Machine-learning estimates, not calculations

[ML-estimated r2SCAN+rVV10] orthorhombic MgGeN2(010)/scheelite-type CaZnF4(001) interface: W_sep = 2.11 J m⁻²
[ML-estimated r2SCAN+rVV10] R-3 La4Ti3O12(10-14) on I41/a BaWO4(001): W_sep = 0.93 J m⁻²
[ML-estimated r2SCAN+rVV10] cubic ScPd3(111)/face-centered cubic Pd(100) interface: W_sep = 3.61 J m⁻²
[ML-estimated r2SCAN+rVV10] Im-3m Ta(110) on Fm-3m Cs2SnCl6(100) (remark: this method failed a lab check: work of separation): W_sep = 0.52 J m⁻²
[ML-estimated r2SCAN+rVV10] AgMg(110)/OsO2(101) (remark: this method has passed no lab check, and failed one on pairs that react): W_sep = 2.16 J m⁻²
[ML-estimated r2SCAN+rVV10] I4/mmm Mn3Ga(001) on P-62m CaP(10-10) (remark: this method failed a lab check: work of separation): W_sep = 2 J m⁻²
[ML-estimated r2SCAN+rVV10] P-3m1 MgO2H2(0001) on R-3m SmSI(0001): W_sep = 0.17 J m⁻²
[ML-estimated r2SCAN+rVV10] hexagonal Co(10-11)/NaCl-type NaI(110) interface (remark: this method failed a lab check: work of separation): W_sep = 0.76 J m⁻²